Neither calculated nor measured, every value below is a machine-learned model's estimate of what the named method would find. Some random noise has been added.

The predicted relaxed work of separation (impurity left on the energetically preferred surface) for Ta(110) in contact with TiAl-ended Ti3AlN(001) (antiperovskite structure) across an interface containing 3.0e14 Si atoms per square centimetre (remark: not checked against measurements), using surrogate r2SCAN, is 3.3 J/m².
What does surrogate r2SCAN give for the interfacial dopant segregation energy of the Si_Ge substitutional defect where Mo3Ge (A15) meets Ge(111) (remark: an idealized interface)? -0.9 eV.
If surrogate r2SCAN is used for one Sn atom in place of a host Si atom in the interfacial region of Ti/SiGe(001) (remark: an idealized interface), the resulting segregation energy (best interface site versus semiconductor bulk, negative values favour pile-up) is -0.28 eV.
For the nearest-neighbour pair of the Ru interstitial and a single Br atom replacing O in wurtzite BeO, the surrogate HSE06 binding energy (drop in energy from two distant neutral defects to one neutral pair) is -1.4 eV.
The surrogate r2SCAN functional places the dopant segregation energy (best interface site relative to the semiconductor interior, negative if the interface is preferred) for the ScNiSi (relaxed from COD 1523283)/Si(001) heterointerface hosting the Al interstitial (remark: an idealized interface) at about -2.2 eV.
The surrogate r2SCAN+rVV10 functional places the work of separation for the Na(110)/TaN-ended ε-TaN-type TaN(0001) junction incorporating C at a coverage of 0.38 ML (remark: this method has passed no lab check, and failed one on pairs that react) at 2.0 J/m2.
Within the surrogate HSE06 approximation, the neutral-state binding energy for Al2O3 (R-3c) with one Ag atom in an interstitial position sitting right next to substitutional Mg on the Al site takes the value 6.44 eV.
The table lists the surrogate HSE06 pairwise binding energy for SiGe, ordered as zinc blende (the real alloy is random) containing one Ga atom in place of a host Si atom and an interstitial O atom as nearest neighbours (remark: all defects neutral) as about 0.42 eV.
Checked the surrogate r2SCAN+rVV10 work of separation (relaxed separated slabs minus the joined interface, per unit area, with the impurity on its preferred side) for the Mo(110)/ε-TaN-type TaN(11-20) interface with 10.2 O atoms per square nanometre (remark: this method has passed no lab check, and failed one on pairs that react) and got about 0.6 J/m².
Result for a layer of Nb(110) on a substrate of Ta2B(101) (CuAl2 structure) with F at a dose of 4.6e14 cm^-2 sandwiched between them (remark: not checked against measurements), surrogate r2SCAN level, work of separation (relaxed separated slabs minus the joined interface, per unit area, with the impurity on its preferred side): 2.19 J/m².
Within surrogate r2SCAN, the segregation energy per atom (most stable interface position minus a position inside the semiconductor) for interstitial Mn at the SiGe(110) face beneath a layer of V (remark: an idealized interface) comes to about -2.9 eV.
The segregation energy (dopant energy at the best interface site minus that inside the semiconductor) that surrogate r2SCAN assigns to Sc at an interstitial site at the interface that Ge(110) forms with Hf5Si3 (remark: an idealized interface) is -2.9 eV.
